Surrogate-model predictions

crystal & space group & case & functional & remark & result \\
\hline
h-BN & P63/mmc & one O atom in place of a host N atom and Li at a site normally held by B on neighbouring sites & ML-estimated HSE06 & - & binding energy (Fermi level at the conduction band's bottom) 3.63 eV \\
A-La2O3 & - & one Ta atom in place of a host La atom and an interstitial H atom on neighbouring sites & ML-estimated HSE06 & - & fixed-charge binding energy for Ta_La(0) + H_i(-1) → Ta_La–H_i(-1) 0.28 eV \\
β-Ga2O3 & C2/m & nearest-neighbor pair of an extra, interstitial H atom and an extra, interstitial Co atom & ML-HSE06 & - & stabilization energy of the pair in Co_i(+1) + H_i(+1) → Co_i–H_i(+2) -0.24 eV \\
Hf0.5Zr0.5O2 in hafnia's polar orthorhombic form, with Hf and Zr in alternate (001) planes & - & F on O's site next to Si on Zr's site & ML-HSE06 & shallow levels aren't counted & location of ε(+1/-1) above the valence band edge 4.94 eV \\
GaP & - & defect pair of cadmium substituting for gallium and a vanadium interstitial & ML-estimated HSE06 & - & pair binding energy (energy cost of separating the pair) for (Cd$_\text{Ga}$–vanadium$_\text{i}$)[1-] from Cd$_\text{Ga}$[1-] + vanadium$_\text{i}$[0] 0.23 eV \\
rutile TiO2 & P42/mnm & one Ti atom in place of a host O atom in the first coordination shell of a single O vacancy & ML-predicted HSE06 & - & binding energy of the neutral pair 0.61 eV \\
germanium & - & substitutional Bi on the Ge sublattice paired with a vacancy on the Ge site & ML-HSE06 & - & energy lowering upon pairing, Bi_Ge(+1) + v_Ge(-3) → Bi_Ge–v_Ge(-2) 1.64 eV \\
HfSiO4 & I41/amd & Fe atom occupying a Hf site next to a Na atom at an interstitial site & estimated HSE06 & - & complex binding energy, Fe_Hf(-1) + Na_i(+1) → Fe_Hf–Na_i(0) 1 eV \\
CuAu-I ordered InGaAs2 & P-4m2 & complex of Cd at a Ga site and Si in place of one Ga atom, an ordered alloy & ML-predicted HSE06 & - & reaction energy gain for Cd_Ga(-1) + Si_Ga(+1) → Cd_Ga–Si_Ga(0) 0.31 eV \\
baddeleyite (ZrO2) & - & As on Zr's site next to Cl on O's site & ML-estimated HSE06 & shallow levels aren't counted & ε(+2/0) above the valence band maximum 3.07 eV \\
wurtzite GaN & - & one Na atom in an interstitial position in the first coordination shell of Ge on the Ga sublattice & ML-HSE06 & - & binding energy associated with Ge_Ga(+1) + Na_i(+1) → Ge_Ga–Na_i(+2) -0.47 eV \\
wurtzite BeO & - & Ba atom occupying a Be site paired with Nb in place of one Be atom & ML-predicted HSE06 & - & association energy for Ba_Be(0) + Nb_Be(0) → Ba_Be–Nb_Be(0) 0.62 eV \\
β-Si3N4 & P63/m & P substituting for Si with the As-on-N substitution as its nearest neighbour & surrogate HSE06 & - & stabilization energy of the pair in As_N(0) + P_Si(-3) → As_N–P_Si(-3) 1.78 eV \\
ZnS & - & Nb_Zn-V_Zn pair in the -2 charge state, zinc-blende & ML-estimated HSE06 & - & migration enthalpy 1.61 eV \\
monoclinic HfO2 & - & Na on Hf's site next to Ta on Hf's site & ML-HSE06 & - & binding energy of the pair in charge state +1 0.18 eV \\
α-Al2O3 & - & Fe replacing an Al atom next to a Mg_Al substitution & estimated HSE06 & - & binding energy associated with Fe_Al(+1) + Mg_Al(-1) → Fe_Al–Mg_Al(0) 0.68 eV \\
crystalline InGaZnO4, with Ga and Zn ordered in rows & - & Nb_Zn substitutional defect adjacent to substitutional Hf on the Zn site & estimated HSE06 & - & reaction energy gain for Hf_Zn(+2) + Nb_Zn(+1) → Hf_Zn–Nb_Zn(+3) -0.36 eV \\
wurtzite AlN & P63mc & Ni interstitial and Hf on the Al sublattice side by side & ML-predicted HSE06 & - & binding energy with the Fermi level at mid-gap 0.37 eV \\
zinc-blende CdTe & F-43m & As on Te's site next to N on Te's site & surrogate HSE06 & - & energy lowering upon pairing, As_Te(+1) + N_Te(-1) → As_Te–N_Te(0) 0.56 eV \\
SiC & P63mc & interstitial Mg diffusion, 4H, charge +2 & surrogate r2SCAN & - & rate-limiting migration barrier 2.43 eV \\
2H-WS2 & P63/mmc & Se on S's site next to Zn on W's site & estimated HSE06 & shallow levels aren't counted & transition level below conduction band (0/-1) 1.17 eV \\
bixbyite Sc2O3 & - & Te_O–V_O pair, q = +2 & ML-r2SCAN & - & migration enthalpy 2.36 eV \\
B4 ZnO & - & complex of a single B atom replacing Zn and an extra Zn atom between lattice sites at nearest-neighbour separation & ML-HSE06 & shallow levels aren't counted & +3/+1 thermodynamic level (from VBM) 2.01 eV \\
zinc-blende GaSb & - & one F atom in place of a host Sb atom adjacent to interstitial Cr & ML-HSE06 & - & fixed-charge binding energy (q = +2) 0.73 eV \\